amorphous Hf77Sc13La10 oxynitride with 8% N
functional: ML-r²SCAN with HSE06's shift
remark: a learned potential made the glass; this method failed a lab check
predicted Tauc gap: 4.42 eV

amorphous Si94Sr6 oxynitride with 25% N
functional: ML-r²SCAN with HSE06's shift
remark: a learned potential made the glass; this method failed a lab check
predicted Tauc gap: 5.57 eV

amorphous Ge61Se35Te4
functional: ML-r²SCAN with HSE06's shift
remark: a learned potential made the glass; this method failed a lab check
predicted Tauc gap: 0.52 eV

a-Al2O3-BaO (molar ratio 90.5:9.5)
functional: ML-r²SCAN with HSE06's shift
remark: a learned potential made the glass; this method failed a lab check
predicted Tauc gap: 5.62 eV